Estimates from a network trained on simulations for materials that may not exist (not first-principles results):

## BaCuO3Y [C2/m]
ML-HSE results
ε_∞: 4.06